Estimated by a model fitted to DFT

With ML-r2SCAN+rVV10, we obtain for Ta(110) on SiC(110) (zinc blende structure) (remark: this method failed its lab check) an interfacial work of separation of 4.07 J/m2.
With ML-r2SCAN+rVV10, we obtain for the B-terminated MoB2(0001)–Cr(110) interface (remark: this method has passed no lab check, and failed one on pairs that react) an interfacial work of separation of 4.84 J/m2.
With ML-r2SCAN+rVV10, we obtain for trigonal HfSe2(0001) covered by trigonal IrGe4(10-11) (remark: this method failed a lab check: work of separation) an interfacial work of separation of 0.35 J/m2.
Calculations on tetragonal NbAs(001) covered by cubic HoS(100) with ML-r2SCAN+rVV10 yield an interfacial work of separation of 2.35 J/m2.
Calculations on monoclinic LuNbO4(010) covered by cubic Pt(111) with ML-r2SCAN+rVV10 (remark: this method failed a lab check: work of separation) yield an interfacial work of separation of 0.78 J/m2.
With ML-r2SCAN+rVV10, we obtain for cubic MgRh2O4(100) covered by orthorhombic V3B4(001) (remark: this method failed a lab check: work of separation) an interfacial work of separation of 4.85 J/m2.
With ML-r2SCAN+rVV10, we obtain for cubic ZrRu(100) covered by cubic Yb(111) an interfacial work of separation of 3.3 J/m2.
With ML-r2SCAN+rVV10, we obtain for Pm-3m RuAl(111) on Fm-3m LiI(100) (remark: this method failed a lab check: work of separation) an interfacial work of separation of 1.13 J/m2.
Calculations on orthorhombic CoB(110) covered by rhombohedral Ni3Se2(10-11) with ML-r2SCAN+rVV10 yield an interfacial work of separation of 2.21 J/m2.
Calculations on Ba(110) on OsO2(101) (rutile structure) with ML-r2SCAN+rVV10 (remark: this method has passed no lab check, and failed one on pairs that react) yield an interfacial work of separation of 2.42 J/m2.
Calculations on hexagonal MoS2(0001) covered by hexagonal Ti(10-11) with ML-r2SCAN+rVV10 (remark: this method failed a lab check: work of separation) yield an interfacial work of separation of 2.67 J/m2.
With ML-r2SCAN+rVV10, we obtain for cubic NbFeSb(110) covered by cubic AgI(110) an interfacial work of separation of 1.17 J/m2.
With ML-r2SCAN+rVV10, we obtain for monoclinic HfZrO4(001) [ferroelectric hafnia (100)] covered by orthorhombic NdBO3(101) an interfacial work of separation of 1.67 J/m2.
Calculations on Pm-3m TbHg(100) on Im-3m Na(110) with ML-r2SCAN+rVV10 yield an interfacial work of separation of 0.93 J/m2.
With ML-r2SCAN+rVV10, we obtain for Ccce AuSn4(001) on Fm-3m Au(100) an interfacial work of separation of 1.75 J/m2.
Calculations on trigonal HfTe2(0001) covered by cubic LuIr2(111) with ML-r2SCAN+rVV10 yield an interfacial work of separation of 1.41 J/m2.